1. Co2YGe2C (I4/mmm), (0 0 1) facet: ML-DFT (r2SCAN) electron work function 3.52 eV
2. Ir4Ti3 (I4/mmm), (1 0 1) facet: ML-DFT (r2SCAN) electron work function 4.14 eV